Estimated by a model fitted to DFT

- m-hafnium(IV) oxide, barium incorporated on the hafnium sublattice paired with an interstitial chromium atom: surrogate HSE06 (remark: shallow levels aren't counted) (0/+) defect level above the top of the valence band 2.71 eV
- 4H-carborundum (P63mc), scandium incorporated on the silicon sublattice paired with tantalum incorporated on the silicon sublattice: ML-predicted HSE06 association energy for Sc_Si′ + Ta_Si× → (Sc_Si-Ta_Si)′ (energy released on pairing) 0.27 eV
- rutile GeO2 (P42/mnm), Mg on Ge's site next to interstitial H: ML-estimated HSE06 (remark: shallow levels aren't counted) (−/0) defect level above the top of the valence band 0.84 eV
- 3C-gallium monophosphide, selenium incorporated on the phosphorus sublattice paired with an interstitial copper atom: ML-predicted HSE06 (remark: shallow levels aren't counted) (0/2+) defect level above the top of the valence band 1.43 eV
- α-gallium mononitride, silver incorporated on the gallium sublattice paired with carbon incorporated on the gallium sublattice: ML-estimated HSE06 association energy for Ag_Ga× + C_Ga• → (Ag_Ga-C_Ga)• (energy released on pairing) 1.27 eV
- ZnS (F-43m), Sn migration by the interstitial mechanism, zinc-blende, charge +2: surrogate r²SCAN migration barrier 1.04 eV
- α-aluminum(III) oxide, interstitial chromium atom paired with an interstitial copper atom: ML-estimated HSE06 association energy for Cr_i× + Cu_i′ → (Cr_i-Cu_i)′ (energy released on pairing) 1.28 eV
- rutile tin(IV) oxide, migration of the iron interstitial, q=+3: ML-predicted r²SCAN migration barrier 0.61 eV
- zincite (zinc monoxide), silver incorporated on the zinc sublattice paired with beryllium incorporated on the zinc sublattice: ML-HSE06 association energy for n-type limit, E_F = E_c (energy released on pairing) 0.2 eV
- bixbyite In2O3 (Ia-3), interstitial Na next to interstitial vanadium (V, which isn't a vacancy): surrogate HSE06 (remark: shallow levels aren't counted) (3+/4+) defect level above the top of the valence band 1.66 eV
- 2H-tungsten(IV) selenide (P63/mmc), carbon incorporated on the selenium sublattice paired with an interstitial lithium atom: surrogate HSE06 association energy for n-type limit, E_F = E_c (energy released on pairing) 1.42 eV
- diamond-cubic germanium (Fd-3m), substitutional boron impurity paired with a substitutional zinc impurity: surrogate HSE06 association energy for B_Ge′ + Zn_Ge′′ → (B_Ge-Zn_Ge)′′′ (energy released on pairing) -0.6 eV
- zinc-blende SiGe (F-43m), magnesium incorporated on the germanium sublattice paired with an interstitial vanadium atom, alloy in an ordered configuration: ML-HSE06 association energy for neutral pair from neutral constituents (energy released on pairing) 2.51 eV
- rock-salt magnesium monoxide, germanium incorporated on the magnesium sublattice paired with an interstitial iron atom: ML-estimated HSE06 (remark: shallow levels aren't counted) (+/2+) defect level above the top of the valence band 3.59 eV
- InGaZnO4 (P2/m), As on Zn's site next to Ta on Ga's site, an ordered alloy: ML-estimated HSE06 (remark: shallow levels aren't counted) (3+/5+) defect level above the top of the valence band 1.21 eV
- diamond (carbon), substitutional rhenium impurity paired with an interstitial iron atom: surrogate HSE06 association energy for neutral pair from neutral constituents (energy released on pairing) 2.96 eV